Values estimated by a neural network for materials that may not exist (not first-principles results):

ML-DD-RSH-CAM gives Li on Sr's site in BaSr3F8 (Pm-3m) (remark: further charges may be stable) a (0/-1) charge transition level above the VBM of 3.88 eV.

ML-r²SCAN+rVV10 with HSE06 band edges predicts that a Hᵢ center in W₂MoSe₆ (tungsten molybdenum selenide) (P6̄m2, #187) (remark: further charges may be stable) has a (0/-1) charge transition level above the VBM of 1.45 eV.

ML-HSE06 predicts that a V(Rb) center in RbNaCrO₄ (rubidium sodium chromium oxide) (P31c, #159) (remark: further charges may be stable) has a (0/-1) charge transition level above the VBM of 0.92 eV.

ML-HSE06 gives a Ta(W) center in Rb₂WO₄ (rubidium tungsten oxide) (Fddd, #70) (remark: further charges may be stable) a (0/-1) charge transition level above the VBM of 2.08 eV.

ML-r²SCAN with HSE06 band edges gives C on As's site in HfBe8Sn7As16 (I-4) (remark: further charges may be stable) a (0/-1) charge transition level above the VBM of 0.02 eV.

ML-r²SCAN with HSE06 band edges gives an Al(Sn) center in ZnSnP₂ (zinc tin phosphide) (I4̄2d, #122) (remark: further charges may be stable) a (0/-1) charge transition level above the VBM of 0.02 eV.

ML-HSE06 gives a Mg(Al) center in GaAl₃N₄ (gallium aluminum nitride) (P4̄3m, #215) (remark: further charges may be stable) a (0/-1) charge transition level above the VBM of 0.75 eV.

ML-r²SCAN with HSE06 band edges predicts that a N(O) center in Y₂Cr₃O₁₂ (yttrium chromium oxide) (P3, #143) (remark: further charges may be stable) has a (0/-1) charge transition level above the VBM of 2.28 eV.

ML-r²SCAN with HSE06 band edges gives a Ni(Be) center in Be₆GeO₈ (Fm3̄m, #225) (remark: further charges may be stable) a (0/-1) charge transition level above the VBM of 5.57 eV.

ML-r²SCAN+rVV10 with HSE06 band edges predicts that a V(Nb) center in NbSeCl₃ (P2/c, #13) (remark: further charges may be stable) has a (0/-1) charge transition level above the VBM of 0.71 eV.

ML-r²SCAN with HSE06 band edges predicts that a Si(Sb) center in CsSb(PO₄)₂ (P3̄, #147) (remark: further charges may be stable) has a (0/-1) charge transition level above the VBM of 2.11 eV.

ML-r²SCAN+rVV10 with HSE06 band edges predicts that a Se(Ag) center in AcAgTeSe (R3̄m, #166) (remark: further charges may be stable) has a (0/-1) charge transition level above the VBM of 0.79 eV.

ML-r²SCAN with HSE06 band edges gives a V(Ga) center in Ga₂O₃ (gallium oxide) (Fdd2, #43) (remark: further charges may be stable) a (0/-1) charge transition level above the VBM of 1.96 eV.

ML-HSE06 predicts that a Hᵢ center in SmY₄ScBe₂S₁₁ (Cmc2₁, #36) (remark: further charges may be stable; 4f levels left out) has a (0/-1) charge transition level above the VBM of 1.95 eV.

ML-HSE06 gives O vacancy in BaSb2O6 (P-31m) (remark: further charges may be stable) a (0/-1) charge transition level above the VBM of 4.53 eV.

ML-HSE06 gives an As(S) center in ZrS₂ (zirconium sulfide) (P2₁/c, #14) (remark: further charges may be stable) a (0/-1) charge transition level above the VBM of 0.87 eV.

ML-HSE06 predicts that a Hᵢ center in PtN₂S₂ (C2/m, #12) (remark: further charges may be stable) has a (0/-1) charge transition level above the VBM of 2.13 eV.

ML-r²SCAN with HSE06 band edges gives a N(Sn) center in CaY₂SnO₆ (calcium yttrium tin oxide) (R3, #146) (remark: further charges may be stable) a (0/-1) charge transition level above the VBM of 2.92 eV.

ML-HSE06 gives H on O's site in Y3IrO6 (R-3) (remark: further charges may be stable) a (0/-1) charge transition level above the VBM of 1.60 eV.

ML-HSE06 predicts that N on O's site in La2Pd2O5 (P42/m) (remark: further charges may be stable) has a (0/-1) charge transition level above the VBM of 1.54 eV.

ML-DD-RSH-CAM predicts that a V(Li) center in Li₂In₂TeSe₃ (C2, #5) (remark: further charges may be stable) has a (0/-1) charge transition level above the VBM of 0.65 eV.

ML-DD-RSH-CAM predicts that a W(Nb) center in stibiocolumbite (NbSbO₄) (remark: further charges may be stable) has a (0/-1) charge transition level above the VBM of 3.54 eV.

ML-r²SCAN with HSE06 band edges gives Bi on Se's site in LiGeSe2 (P-1) (remark: further charges may be stable) a (0/-1) charge transition level above the VBM of 1.19 eV.

ML-DD-RSH-CAM gives a C(Sb) center in Sr₂ZnSb₂ (strontium zinc antimonide) (Cmc2₁, #36) (remark: further charges may be stable) a (0/-1) charge transition level above the VBM of 0.15 eV.